These calculated values have been blurred a little, so none is exact.

Note that the approximate r2SCAN (Ansatz, on a learned potential's structure, mesh ang: 32) segregation energy per defect for the O-doped W Σ3(110) twist GB (interstitial site 1) is -1.66 eV.
What does approximate r2SCAN (VASP, on a learned potential's structure, coarse mesh) give for the segregation energy per defect of a (20-23) grain boundary in Ru with C in hole 3? -0.5 eV.
Approximate r2SCAN segregation energy per defect for the second structural variant of the Σ19(116) boundary in molybdenum with sulfur segregated to interstitial position 2: -2.3 eV.
As for the Ru (10-11) grain boundary with C segregated to interstitial sites 1 and 3, the segregation energy per defect with approximate r2SCAN comes out at about -0.33 eV.
Approximate LDA (VASP, on a learned potential's structure, mesh ang: 32) predicts the segregation energy per defect for the Mo Σ13(510) GB with co-segregated interstitial S (site 1) and interstitial O (site 2) to be about -2.67 eV.
According to approximate LDA (Quantum ESPRESSO, on a learned potential's structure), the segregation energy per defect for a Σ27(552) grain boundary in Mo with S in hole 1 equals about -2.7 eV.
In this work, the segregation energy per defect for the Ru(10-11) GB with C_i at site 3 at the approximate r2SCAN level is about -0.18 eV.
Within approximate r2SCAN, the segregation energy per defect for a Σ = 7 (123) boundary in Mo with C inserted into interstice 1 comes to about -1.5 eV.
Here the segregation energy per defect for a (21-30) grain boundary in Ru, second form, with C in hole 1 is given by approximate HSE06 (Ansatz, on a learned potential's structure, mesh ang: 24) as about -1.42 eV.
Property: segregation energy per defect; system: a Σ3 (110) twist boundary in copper with oxygen replacing the host atom at the open site and sulfur replacing the one at the tight site; approximate r2SCAN (VASP, on a learned potential's structure, cutoff ev: 450, mesh ang: 32) value: -0.75 eV.
Checked the approximate r2SCAN (Ansatz, relaxing) segregation energy per defect for a Σ13(510) grain boundary in Mo with S in hole 1 and S for its tight atom and got -2.67 eV.
For the Cu Σ19(331) GB with S substituting for Cu at the open site in the 2× supercell, the segregation energy per defect expected from approximate r2SCAN is -0.8 eV.
The entry for Σ7(123) Mo GB + V_Mo (tight site, 2× cell) records the approximate r2SCAN (Ansatz, on a learned potential's structure, grain ang: 14, mesh ang: 32, relaxed ang: 10) segregation energy per defect as -1.37 eV.
